Within ML-DFT (PBEsol), a (0001) slab of In2O3 in R-3c is found to have a surface energy of 1.3 J/m².